Surrogate-model predictions for possibly hypothetical materials:

## Si₀.₄₈Ca₀.₂₇Ta₀.₂₅Ox glass
ML-r2SCAN+rVV10 results
remark: a learned potential made the glass
dens.: 4.14 g/cc

## Sn₀.₇₂Zn₀.₁₃Ge₀.₁In₀.₀₅Ox glass
ML-r2SCAN+rVV10 results
remark: a learned potential made the glass
dens.: 6.32 g/cc